# Learned estimates of DFT results

Cu3Au (100) contact on NaCl (100)
functional: ML-r2SCAN+rVV10 with HSE06 band edges
remark: this method failed a lab check
electron barrier: 2.32 eV

YB4 (110) contact on GaF3 (0001), fit 2
functional: ML-r2SCAN+rVV10 with HSE06 band edges
remark: this method failed a lab check
electron barrier: 1.02 eV

NiS (02-21) contact on PbS (100)
functional: ML-r2SCAN+rVV10 with HSE06 band edges
remark: this method failed a lab check
electron barrier: 0.26 eV

P63/mmc V2GaC(10-10) on Fm-3m MgO(100)
functional: ML-r2SCAN+rVV10 with HSE06 band edges
remark: this method failed a lab check
electron barrier: 3.22 eV